Machine-learning estimates, not calculations

With surrogate r2SCAN+rVV10, we obtain for Immm Nb3B4(001) on Pm-3m YPd3(100) an ideal work of separation (W_sep) of 4 J m⁻².